Estimated by a model fitted to DFT

Calculations on HoRh(110) (Pm3̄m) with a VP(101̄0) (P6₃/mmc) overlayer with surrogate r2SCAN+rVV10 yield a separation work of 2.9 J/m^2.
With surrogate r2SCAN+rVV10, we obtain for MoS₂(0001) (P6₃/mmc) with a Fe(100) (Im3̄m) overlayer (remark: this method failed a lab check: work of separation) a separation work of 1.75 J/m^2.
With surrogate r2SCAN+rVV10, we obtain for P42/mnm MoO2(100) on I41md NbAs(001) a separation work of 3.1 J/m^2.
With surrogate r2SCAN+rVV10, we obtain for CsAuCl₃(001) (I4/mmm) with a Ni₂Si(001) (Pnma) overlayer (remark: this method failed a lab check: work of separation) a separation work of 0.48 J/m^2.
With surrogate r2SCAN+rVV10, we obtain for YNiSb(110) (F4̄3m) with a Mo(110) (Im3̄m) overlayer (remark: this method failed a lab check: work of separation) a separation work of 3.39 J/m^2.
Calculations on CdZnTe₂(001) (P4̄m2) [zincblende (100)] with a ZrN(100) (Fm3̄m) overlayer with surrogate r2SCAN+rVV10 (remark: this method failed a lab check: work of separation) yield a separation work of 1.11 J/m^2.
With surrogate r2SCAN+rVV10, we obtain for CrSi₂(101̄0) (P6₂22) with a ZrB₂(101̄1) (P6/mmm) overlayer (remark: this method failed a lab check: work of separation) a separation work of 4.11 J/m^2.
Calculations on SrMg₂Sb₂(0001) (P3̄m1) with a Pt(111) (Fm3̄m) overlayer with surrogate r2SCAN+rVV10 (remark: this method failed a lab check: work of separation) yield a separation work of 2.14 J/m^2.
With surrogate r2SCAN+rVV10, we obtain for Ba₃SnO(110) (Pm3̄m) with a Mg(0001) (P6₃/mmc) overlayer a separation work of 0.67 J/m^2.
With surrogate r2SCAN+rVV10, we obtain for HgCdTe₂(001) (P4̄m2) [zincblende (100)] with a Ta₂Se₃(101̄) (P2₁/m) overlayer (remark: this method failed a lab check: work of separation) a separation work of 0.31 J/m^2.
Calculations on the interface between Mg(0001) and diamond-structured C(001) with surrogate r2SCAN+rVV10 (remark: this method failed its lab check) yield an ideal work of separation (W_sep) of 2.37 J/m^2.
With surrogate r2SCAN+rVV10, we obtain for the interface between Li(110) and diamond-structured C(110) (remark: this method failed its lab check) an ideal work of separation (W_sep) of 2.53 J/m^2.
With surrogate r2SCAN+rVV10, we obtain for ZrRu(110) (Pm3̄m) with a Ru₅Si₃(010) (Pbam) overlayer a separation work of 4.28 J/m^2.
Calculations on Ga(010) on NbB(111) (CrB structure) with surrogate r2SCAN+rVV10 (remark: this method has passed no lab check, and failed one on pairs that react) yield an ideal work of separation (W_sep) of 2.92 J/m^2.
With surrogate r2SCAN+rVV10, we obtain for P-3m1 Sc2C(10-10) on P63/mmc MnSb(10-10) a separation work of 2.13 J/m^2.
With surrogate r2SCAN+rVV10, we obtain for ZrMo₂(110) (Fd3̄m) with a Pd₇Se₂(001) (P2₁/c) overlayer a separation work of 4.52 J/m^2.
With surrogate r2SCAN+rVV10, we obtain for P6/mmm ThNi2(10-10) on Fm-3m Ca(110) a separation work of 3.06 J/m^2.
With surrogate r2SCAN+rVV10, we obtain for Na(110) on CaTiO3(100) (orthorhombic perovskite structure) (remark: this method failed a lab check: a work of adhesion's change between two substrates) an ideal work of separation (W_sep) of 0.76 J/m^2.
With surrogate r2SCAN+rVV10, we obtain for the interface between Ir(111) and BeO(112̄0) (remark: this method failed a lab check: a work of adhesion's change between two substrates) an ideal work of separation (W_sep) of 0.84 J/m^2.
Calculations on Hf₃AlN(001) (Cmcm) with a CoSi(110) (P2₁3) overlayer with surrogate r2SCAN+rVV10 yield a separation work of 3.31 J/m^2.
With surrogate r2SCAN+rVV10, we obtain for the interface between Zr(0001) and VSi₂(112̄1) (remark: this method has passed no lab check, and failed one on pairs that react) an ideal work of separation (W_sep) of 4.06 J/m^2.
Calculations on R-3m RbErS2(10-14) on I-42d AgInSe2(110) with surrogate r2SCAN+rVV10 yield a separation work of 0.5 J/m^2.
With surrogate r2SCAN+rVV10, we obtain for the interface between Pd(001) and KBr(001) (remark: this method failed a lab check: a work of adhesion's change between two substrates) an ideal work of separation (W_sep) of 0.64 J/m^2.
With surrogate r2SCAN+rVV10, we obtain for Cu₃TaS₄(110) (P4̄3m) with a MgTiO₃(011̄2) (R3̄) overlayer a separation work of 0.68 J/m^2.
With surrogate r2SCAN+rVV10, we obtain for P63/mmc Hf(0001) on Fm-3m Co(100) a separation work of 4.77 J/m^2.
With surrogate r2SCAN+rVV10, we obtain for Cd(0001) on LaAlO3(11−20) (rhombohedral perovskite structure) (remark: this method failed a lab check: a work of adhesion's change between two substrates) an ideal work of separation (W_sep) of 0.58 J/m^2.
With surrogate r2SCAN+rVV10, we obtain for CoAsS(010) (Pca2₁) with a Sr₃GaN₃(0001) (P6₃/m) overlayer a separation work of 0.79 J/m^2.
With surrogate r2SCAN+rVV10, we obtain for LiRhO₂(0001) (R3̄m) with an ErMg(111) (Pm3̄m) overlayer (remark: this method failed a lab check: work of separation) a separation work of 2.81 J/m^2.
With surrogate r2SCAN+rVV10, we obtain for Zr₂N₂S(0001) (P6₃/mmc) with a LuMg(111) (Pm3̄m) overlayer (remark: this method failed a lab check: work of separation) a separation work of 1.94 J/m^2.
Calculations on Pm-3m ScAl3(111) on Ibam Ba2ZnSb2(010) with surrogate r2SCAN+rVV10 (remark: this method failed a lab check: work of separation) yield a separation work of 0.92 J/m^2.
Calculations on Im-3m Cr(111) on C2/m Ta2Te3(20-1) with surrogate r2SCAN+rVV10 yield a separation work of 1.48 J/m^2.
Calculations on KMgF₃(100) (Pm3̄m) with a TbZn(100) (Pm3̄m) overlayer with surrogate r2SCAN+rVV10 (remark: this method failed a lab check: work of separation) yield a separation work of 0.9 J/m^2.